These calculated values have been blurred a little, so none is exact.

With the approximate r²SCAN functional, the top of the highest hop in which the guest moves for V_S-mediated O_S diffusion in bulk 2H-MoS2 (charge state 0) (remark: At the highest saddle the closed shell isn't the lowest electronic state; If the spin changes on the way, to 2 unpaired electrons, the barrier in r2SCAN could be as low as 2.74 eV; If the spin changes on the way, to 2 unpaired electrons, the barrier in HSE06 could be as low as 2.54 eV) works out to about 3.2 eV.
Turning to vacancy-mediated vanadium diffusion on the Cu sublattice in Cu, the approximate r²SCAN top of the highest hop in which the guest moves amounts to about 0.9 eV.
The top of the highest hop in which the guest moves that approximate r²SCAN assigns to V_Co-mediated Zn_Co diffusion in fluorite-type CoSi2 is about 2.55 eV.
Approximate r²SCAN top of the highest hop in which the guest moves for Mn migration by the vacancy mechanism in TiC (Fm-3m, rock-salt, on Ti's site, paired with a vacancy of Ti) (remark: The search reached its limit of time before it had tried every likely hop, so a lower path is likelier than usual; The C atoms round a vacancy of Ti can bond to each other in many ways, of which a search meets only some): about 4.6 eV.
For V_O-mediated S_O diffusion in rutile GeO2 (charge state 0), the approximate HSE06 top of the highest hop in which the guest moves is about 1.33 eV.
For V_B-mediated Si_B diffusion in zinc-blende BN (charge state -2), we find the approximate HSE06 top of the highest hop in which the guest moves to be about 1.57 eV.
In this work, the top of the highest hop in which the guest moves for Sn migration by the vacancy mechanism in ZnO (P63mc, wurtzite, on Zn's site, paired with a vacancy of Zn, charge 0) at the approximate HSE06 level is 1.55 eV.
For Ga migration by the vacancy mechanism in SiC (F-43m, 3C, on Si's site, paired with a vacancy of Si, charge -2, unpaired electrons: 3) (remark: The lowest form has the vacancy as far from the guest as the definition allows, so they may repel, and be kept together only by the definition; If the spin changes on the way, to 1 unpaired electrons, the barrier in r2SCAN could be as low as 3.69 eV; If the spin changes on the way, to 1 unpaired electrons, the barrier in HSE06 could be as low as 3.60 eV), the top of the highest hop in which the guest moves at the approximate HSE06 level of theory is about 2.64 eV.
